Estimates, from a fitted model

For each compound: ML-estimated mean atomic volume [Å³]; ML-estimated Debye temperature [K]; ML-estimated shear modulus G [GPa]; ML-estimated Young's modulus [GPa]; ML-estimated volume modulus [GPa]
Ba3Co2IrO9 = 13.61, 319, 43, 113, 108
Rb2Pd3S4 = 24.4, 165, 10, 24.9, 24.3
NdBeRu2S8 (#61) = 18.72, 354, 41, 104, 75
K2TcClO2F5 (#63) = 17.48, 191, 7.8, 19.7, 15.4
H4C4O3F = 9.75, 298, 6.8, 17.2, 12.3
Rb3SeH = 33.0, 162, 9, 22.2, 15.7
InW2Cl5 = 25.5, 135, 9, 22.5, 19.7
Rb2NbAgO4 = 20.3, 201, 12, 32.6, 36.4
K2PtO2 = 16.98, 290, 31, 79, 68
PbTaSiO5 = 13.58, 358, 57, 140, 95
La1.3Sb0.1Sr0.8Ca0.8Mn2O7 = 12.38, 460, 72, 173, 139
Nd2PtFeO6 (#62) = 12.19, 369, 63, 164, 181
Ca3Nb2CdO9 = 12.65, 471, 65, 168, 141
H8PtC6P2Cl2 = 12.76, 216, 6.2, 15.7, 12.0
H4SeSbN2O (P212121) = 12.86, 235, 9, 23.5, 16.6
TeFe6C3O2I2N = 17.33, 244, 23, 61, 44.8